Properties predicted by machine learning

ML-r2SCAN meta-GGA predicts that Ba$_{2}$Pd$_{5}$Cu$_{5}$ in Pmmm has an interband ε$_{2}$ at 0.5 eV of 10.4.

ML-r2SCAN meta-GGA predicts that CuAu$_{4}$ in C2/m has an interband ε$_{2}$ at 0.5 eV of 44.3.

ML-r2SCAN meta-GGA gives BaAu4Ga4 in I4/m an interband ε$_{2}$ at 0.5 eV of 41.3.

ML-r2SCAN meta-GGA gives Sc2MnIr5B2 in P4/mbm an interband ε$_{2}$ at 0.5 eV of 29.9.

ML-r2SCAN meta-GGA gives Na$_{2}$YAuC in P4/mmm an interband ε$_{2}$ at 0.5 eV of 31.8.

ML-r2SCAN meta-GGA predicts that ScCd in I41/a has an interband ε$_{2}$ at 0.5 eV of 41.4.

ML-r2SCAN meta-GGA gives Cu$_{4}$Au$_{5}$Ga in P4/mmm an interband ε$_{2}$ at 0.5 eV of 91.

ML-r2SCAN meta-GGA predicts that ScMgNiF in F$\bar{4}$3m has an interband ε$_{2}$ at 0.5 eV of 36.6.

ML-r2SCAN meta-GGA predicts that Sc2MgRh5B2 in P4/mbm has an interband ε$_{2}$ at 0.5 eV of 58.

ML-r2SCAN meta-GGA predicts that Nb$_{2}$Ge in P4/nmm has an interband ε$_{2}$ at 0.5 eV of 62.

ML-r2SCAN meta-GGA predicts that Rh2InFe2 in I4/mmm has an interband ε$_{2}$ at 0.5 eV of 30.3.

ML-r2SCAN meta-GGA gives Sr$_{5}$Zr$_{5}$Sc$_{5}$Ni$_{6}$Ag$_{4}$ in I$\bar{4}$m2 an interband ε$_{2}$ at 0.5 eV of 59.

ML-r2SCAN meta-GGA gives Mg$_{2}$RhB$_{6}$ in Pbam an interband ε$_{2}$ at 0.5 eV of 7.7.

ML-r2SCAN meta-GGA gives Sc$_{6}$BiAs$_{2}$Se$_{3}$ in C2/m an interband ε$_{2}$ at 0.5 eV of 27.7.

ML-r2SCAN meta-GGA gives DyHfCoSi2 in P4/mbm an interband ε$_{2}$ at 0.5 eV of 44.6.

ML-r2SCAN meta-GGA gives Ag3Au4Ga4 in P-1 an interband ε$_{2}$ at 0.5 eV of 115.

ML-r2SCAN meta-GGA predicts that BaSc$_{5}$Rh$_{6}$ in Cmmm has an interband ε$_{2}$ at 0.5 eV of 76.

ML-r2SCAN meta-GGA gives La4C3N in Pm-3m an interband ε$_{2}$ at 0.5 eV of 24.0.

ML-r2SCAN meta-GGA gives Ba5SrGa3 in P63/mcm an interband ε$_{2}$ at 0.5 eV of 37.1.

ML-r2SCAN meta-GGA gives LaRu$_{2}$Ga$_{3}$ in Cmcm an interband ε$_{2}$ at 0.5 eV of 76.

ML-r2SCAN meta-GGA gives Yb$_{3}$ErMg$_{3}$TaRh in R3m an interband ε$_{2}$ at 0.5 eV of 94.

ML-r2SCAN meta-GGA gives Sc4AsSe3 in I4/mmm an interband ε$_{2}$ at 0.5 eV of 19.6.

ML-r2SCAN meta-GGA gives SnBi2 in Cmmm an interband ε$_{2}$ at 0.5 eV of 116.

ML-r2SCAN+rVV10 predicts that Ba$_{4}$InBiPd$_{2}$ in P3 has an interband ε$_{2}$ at 0.5 eV of 22.2.

ML-r2SCAN meta-GGA predicts that Y$_{2}$SiN in R$\bar{3}$m has an interband ε$_{2}$ at 0.5 eV of 20.4.

ML-r2SCAN meta-GGA gives Au$_{2}$InGa$_{2}$ in P$\bar{3}$m1 an interband ε$_{2}$ at 0.5 eV of 72.

ML-r2SCAN meta-GGA predicts that CrCo$_{6}$Ge$_{6}$ in P6/mmm has an interband ε$_{2}$ at 0.5 eV of 50.

ML-r2SCAN meta-GGA gives SrNiAg$_{2}$Sn in Pm$\bar{3}$m an interband ε$_{2}$ at 0.5 eV of 29.3.

ML-r2SCAN meta-GGA predicts that YPtNi in P-6m2 has an interband ε$_{2}$ at 0.5 eV of 41.5.

ML-r2SCAN meta-GGA predicts that CuGa$_{5}$ in P2$_{1}$/m has an interband ε$_{2}$ at 0.5 eV of 106.

ML-r2SCAN meta-GGA predicts that Ir$_{4}$In$_{2}$Ga$_{5}$ in C2/m has an interband ε$_{2}$ at 0.5 eV of 57.

ML-r2SCAN meta-GGA predicts that HfFeSnC in P$\bar{3}$m1 has an interband ε$_{2}$ at 0.5 eV of 48.